Surrogate-model predictions

- P63/mmc Ru2B3(10-11) on P4/mmm TaRu(110): surrogate r2SCAN+rVV10 work of separation 5.3 J/m²
- C2/m Ga2O3(100) on F-43m ScAuSn(110): surrogate r2SCAN+rVV10 work of separation 0.9 J/m²
- HfTe3(001) (P21/m) deposited on Pd(111) (Fm-3m): surrogate r2SCAN+rVV10 work of separation 1.9 J/m²
- Ni2Ge(001) (Pnma) deposited on TaNi3(100) (Pmmn): surrogate r2SCAN+rVV10 work of separation 4.1 J/m²
- Ti6Ge5(011) (Ibam) deposited on Ag(110) (Fm-3m): surrogate r2SCAN+rVV10 work of separation 2.4 J/m²
- Pb(111) (Fm-3m) deposited on C(100) (Fd-3m): surrogate r2SCAN+rVV10 (remark: this method failed a lab check: work of separation) work of separation 2.5 J/m²
- K2PtS2(001) (Immm) deposited on BaSrTi2O6(100) (I4mm) [perovskite (110)]: surrogate r2SCAN+rVV10 work of separation 0.4 J/m²
- La(111)/MoSi2(101) (molybdenum disilicide structure) stack: surrogate r2SCAN+rVV10 (remark: this method has passed no lab check, and failed one on pairs that react) work of separation 3.2 J/m²
- Pd7Se2(100) (P21/c) deposited on HoTl(111) (Pm-3m): surrogate r2SCAN+rVV10 work of separation 3.6 J/m²
- CaTe(100) (Fm-3m) deposited on CsHgF3(100) (Pm-3m): surrogate r2SCAN+rVV10 work of separation 1.6 J/m²
- HoMg(100) (Pm-3m) deposited on Co(110) (Fm-3m): surrogate r2SCAN+rVV10 work of separation 3.4 J/m²
- Si3N4(11-20) (P63/m) deposited on TiO2(100) (P42/mnm): surrogate r2SCAN+rVV10 work of separation 2 J/m²
- P-3m1 AgScSe2(10-12) on Fm-3m K2S(111): surrogate r2SCAN+rVV10 work of separation 0.4 J/m²
- Li(110)/LaB6(111) (calcium hexaboride structure) stack: surrogate r2SCAN+rVV10 (remark: this method has passed no lab check, and failed one on pairs that react) work of separation 1.4 J/m²
- PdGa(111) (P213) deposited on MoTe2(0001) (P63/mmc): surrogate r2SCAN+rVV10 (remark: this method failed a lab check: work of separation) work of separation 1.1 J/m²
- PdCoO2(0001) (R-3m) deposited on SiO2(001) (I-42d): surrogate r2SCAN+rVV10 (remark: this method failed a lab check: work of separation) work of separation 2.4 J/m²